# Estimates from a network trained on simulations for real and hypothetical materials (not calculations)

[ML-r2SCAN meta-GGA] NiGe/AlGaAs2 (001) metal-semiconductor junction: interface energy E_int = 1.19 J/m²
[ML-r2SCAN meta-GGA] LaPt2/β-Ga2O3 (001) metal-semiconductor junction: interface energy E_int = -0.95 J/m²
[ML-r2SCAN meta-GGA] Nb3Sn/α-Ga2O3 (0001) metal-semiconductor junction: interface energy E_int = -0.62 J/m²
[ML-r2SCAN meta-GGA] LaZn/O-terminated diamond (111) metal-semiconductor junction: interface energy E_int = -5.70 J/m²